Approximate values from a learned model.

Compound & Space group & System & Functional & Remark & Result \\
\hline
BiP5 & P21/m & (100) surface & ML-r2SCAN+rVV10 & - & specific surface energy 0.34 J m-2 \\
non-crystalline In-Ga-Ti-O (cation ratio In:Ga:Ti = 79:16:5) & - & - & ML-r2SCAN+rVV10 & a learned potential made the glass & material density 6.53 g/cc \\
monolayer PtS$_{2}$ supported on Zr(10$\bar{1}$0) & - & - & ML-r2SCAN+rVV10 & - & W$_{ad}$ (unrelaxed) 6.50 J m-2 \\
Nb$_{2}$Ge & P$\bar{6}$2m, no. 189 & - & ML-DFT (PBEsol) & - & compression modulus 192 GPa \\
Mo$_{2}$La$_{7}$Sr$_{17}$O$_{28}$ & P$\bar{3}$m1, no. 164 & - & ML-r2SCAN+U & - & plasma energy 1.07 eV \\
Ir$_{5}$Zr$_{2}$GeB$_{2}$ & P4/mbm, no. 127 & (311) slab & ML-DFT (r2SCAN) & - & specific surface energy 1.84 J m-2 \\
NpPtCaO$_{6}$ & P$\bar{3}$1c, no. 163 & V$_{\mathrm{O}}$ migration, ion charge: -2, path: the easiest & ML-HSE06 on a learned potential's paths & - & activation barrier for hopping 1.19 eV \\
Nb$_{2}$Ti$_{3}$FeO$_{12}$ & Cmmm, no. 65 & - & ML-r2SCAN+U and HSE06 & - & low-frequency dielectric constant 105 \\
ZnCuO$_{2}$ & Pnnm, no. 58 & - & ML-r2SCAN+U & - & electron effective mass m* 2.75 mₑ \\
HfSi$_{7}$O$_{16}$ & I$\bar{4}$m2, no. 119 & - & ML-DFT (r2SCAN) & - & compression modulus 48.8 GPa \\
ScZn$_{3}$AgSe$_{5}$ & C222$_{1}$, no. 20 & at T = 300 K & ML-r2SCAN+rVV10 & - & isotopically pure lattice thermal conductivity 1.43 W/(m·K) \\
non-crystalline Te-Ge-Pd-Se (26 at.% Ge, 20 at.% Pd and 15 at.% Se, balance Te) & - & - & ML-r2SCAN+rVV10 & a learned potential made the glass & formation energy E$_{f}$ -0.13 eV atom⁻¹ \\
amorphous Sb20Sn15Ge11Se54 & - & - & ML-r2SCAN with HSE06's shift & a learned potential made the glass; this method failed a lab check & predicted Tauc optical gap 0.97 eV \\
indium metal & I4/mmm, no. 139 & isolated S impurity & ML-DFT (r2SCAN) & - & heat of solution with respect to the pure elemental solute 0.11 eV \\
CoNiS$_{4}$ & I4$_{1}$md, no. 109 & - & ML-r2SCAN+U & - & predicted energy band gap 0.00 eV \\
γ-elemental uranium & - & isolated Sn impurity & ML-DFT (r2SCAN) & - & heat of solution with respect to the pure elemental solute -0.74 eV \\